Approximate values from a learned model for materials that may not exist.

Task: estimate the ML-DFT-HSE06 result for Al2In4S9 in P21/m.
Answer: predicted band-gap energy 2.54 eV

Q: What does ML-r2SCAN+U give for CaF4Tl in I41/a?
A: The E_f is -3.12 eV atom⁻¹.

Q: What does ML-DFT-HSE06 give for Cl_O in BaMoO4 in I41/a (remark: further charges may be stable)?
A: The (+/0) CTL above the VBM is 3.62 eV.

Q: What does ML-DFT-r2SCAN give for a (210)-oriented Ca2Pt surface in Pnma?
A: The γ_surf is 0.69 J m⁻².

Task: estimate the ML-DFT-r2SCAN result for Cr3K2O10 in C2/c.
Answer: effective mass of electrons 17.9 m_e

Task: estimate the ML-DFT-r2SCAN result for a (011)-oriented Co3Cu21MoTi28 surface in Pm.
Answer: vacuum work function 3.83 eV

Q: What does ML-DFT-r2SCAN give for LiEu2(SO4)2F3 in C2/c (at 300 K)?
A: The lattice contribution to thermal conductivity in the isotopically pure limit is 1.56 W/mK.

Q: What does ML-r2SCAN+rVV10 give for P-4m2 Ga2AsP(100) [zincblende (110)] on P42/mnm SnO2(100) (remark: this method failed a lab check)?
A: The interfacial work of separation is 1.00 J m⁻².